Estimated by a model fitted to DFT

compound & symmetry & case & method & remark & result \\
\hline
β-N$_{4}$Si$_{3}$ & P6$_{3}$/m, No. 176 & pair made of In incorporated on the Si sublattice and Y incorporated on the Si sublattice & ML-HSE & - & E$_{bind}$ (p-type limit, E$_{F}$ = E$_{v}$, positive if bound) 0.4 eV \\
zinc-blende InP & - & pair made of Ba incorporated on the In sublattice and an O interstitial defect & ML-predicted HSE & shallow levels aren't counted & transition level ε(0/1-) measured from the VBM 0.39 eV \\
AlAs & F-43m & Ba migration by the vacancy mechanism, zinc-blende, on Al's site, paired with a vacancy of Al, charge -4 & surrogate r²SCAN & - & migration barrier 2.42 eV \\
rhombohedral AlLaO$_{3}$ & - & pair made of In incorporated on the La sublattice and Ti incorporated on the La sublattice & ML-predicted HSE & shallow levels aren't counted & transition level ε(0/1-) measured from the VBM 4.53 eV \\
diamond-cubic Ge & Fd-3m, No. 227 & pair made of a substitutional S impurity and a Li interstitial defect & estimated HSE & - & E$_{bind}$ (S$_\text{Ge}^{0}$ + Li$_\text{i}^{1+}$ + 2 e⁻ ⇌ (S$_\text{Ge}$-Li$_\text{i}$)$^{1-}$, positive if bound) 0.65 eV \\
zinc-blende SeZn & - & interstitial Pd (Pd$_\text{i}$) diffusion, charge state 0 & ML-HSE & - & migration barrier 0.46 eV \\
zinc-blende SZn & F-43m, No. 216 & pair made of Ag incorporated on the Zn sublattice and In incorporated on the Zn sublattice & ML-predicted HSE & - & E$_{bind}$ (Ag$_\text{Zn}^{0}$ + In$_\text{Zn}^{1+}$ ⇌ (Ag$_\text{Zn}$-In$_\text{Zn}$)$^{1+}$, positive if bound) 0.14 eV \\
2H-MoS$_{2}$ & P6$_{3}$/mmc, No. 194 & pair made of Lu incorporated on the Mo sublattice and Zr incorporated on the Mo sublattice & ML-estimated HSE & - & E$_{bind}$ (neutral defects, positive if bound) 0.02 eV \\